At the ML-r²SCAN level, Fe3Cd on amorphous HfO2 with 4.5 O/nm² between them (remark: a learned potential made the glass; this method failed a lab check) shows an effective metal work function of 4.49 eV.

At the ML-r²SCAN level, the interface between BiBa and a-ZrO2 (remark: a learned potential made the glass; this method failed a lab check) shows an effective metal work function of 3.61 eV.

At the ML-r²SCAN level, the interface between Mg3Fe and a-SiO2 (remark: a learned potential made the glass; this method failed a lab check) shows an effective metal work function of 3.33 eV.

At the ML-r²SCAN level, largely disordered TcZr on amorphous Al2O3 (remark: a learned potential made the glass; this method failed a lab check) shows an effective metal work function of 3.68 eV.

According to ML-r²SCAN, the interface between Re3Mn and a-ZrO2 (remark: a learned potential made the glass; this method failed a lab check) has an effective metal work function of 4.21 eV.

At the ML-r²SCAN level, crystalline Rh3TaN4 on amorphous ZrO2 with 7 O/nm² between them (remark: a learned potential made the glass; this method failed a lab check) shows an effective metal work function of 5.28 eV.

According to ML-r²SCAN, the interface between Pt3Os and a-HfO2, with 7 interfacial O atoms per nm² (remark: a learned potential made the glass; this method failed a lab check) has an effective metal work function of 6.07 eV.

At the ML-r²SCAN level, the interface between Cu3Ca and a-SiO2 (remark: a learned potential made the glass; this method failed a lab check) shows an effective metal work function of 3.14 eV.

According to ML-r²SCAN, RuSr on amorphous ZrO2 (remark: a learned potential made the glass; this method failed a lab check) has an effective metal work function of 3.56 eV.

At the ML-r²SCAN level, the interface between Cr3Nb and a-HfO2 (remark: a learned potential made the glass; this method failed a lab check) shows an effective metal work function of 3.84 eV.

According to ML-r²SCAN, crystalline Ag3Mg on amorphous HfO2 with 7 O/nm² between them (remark: a learned potential made the glass; this method failed a lab check) has an effective metal work function of 5.18 eV.

At the ML-r²SCAN level, the interface between Rh3Si and a-HfO2 (remark: a learned potential made the glass; this method failed a lab check) shows an effective metal work function of 4.53 eV.

At the ML-r²SCAN level, the interface between Pb and a-HfSiO4 (remark: a learned potential made the glass; this method failed a lab check) shows an effective metal work function of 4.23 eV.

According to ML-r²SCAN, the interface between crystalline Mo3Ir and a-Al2O3 (remark: a learned potential made the glass; this method failed a lab check) has an effective metal work function of 4.44 eV.

At the ML-r²SCAN level, the interface between MgOs and a-HfSiO4 (remark: a learned potential made the glass; this method failed a lab check) shows an effective metal work function of 3.73 eV.

At the ML-r²SCAN level, the interface between crystalline Ba3ZrC4 and a-Al2O3 (remark: a learned potential made the glass; this method failed a lab check) shows an effective metal work function of 3.27 eV.